{"compound": "LiAsP2Se6", "space_group": "No. 148", "method": "ML-r²SCAN+rVV10 shifted to the HSE06 gap", "birefringence (λ = 589 nm)": 0.68}